Approximate values from a learned model for materials that may not exist (not simulated directly)

compound  space group  case  method  remark  result
Y2FeMoO6  R3  -  ML-r2SCAN+U  -  bulk modulus B 170 GPa
HfNbWN5  Pnma  -  ML-r2SCAN meta-GGA  -  enthalpy of formation -1.0 eV/atom
SnW2O6  P4_2/mnm  -  ML-r2SCAN+U  -  me* 2.3 m_e
ZrPdSb2  P4/nmm  (001)-oriented surface  ML-r2SCAN meta-GGA  -  surface energy γ 0.7 J m-2
RbDyO2(0001)/trigonal La2O3(0001) heterostructure  -  -  ML-r2SCAN+rVV10 with HSE06 band edges  4f levels left out  valence band offset (RbDyO2 relative to La2O3) 3.9 eV
NbBe2C2  P63/mmc  -  ML-r2SCAN meta-GGA  -  plasma energy ħω_p 4.6 eV
melt-quenched amorphous 77.3MgO·19La2O3·3.7Ta2O5  -  -  ML-r2SCAN meta-GGA  a learned potential made the glass  estimated band gap including tail states 3.7 eV
technetium in nickel at 400 K  -  -  ML-r2SCAN meta-GGA  -  grain-boundary segregation free energy ΔG_seg -0.2 eV